Machine-learning estimates, not calculations

Crystal	Space group	System	Method	Fermi-level-dependent binding energy at the valence band's top [eV]
4H-SiC	P63mc	nearest-neighbor pair of a Fe interstitial and a missing Si atom	ML-HSE06	2.79